ML-r2SCAN predicts that RuPdAl (P213) has a plasma frequency of 3.05 eV.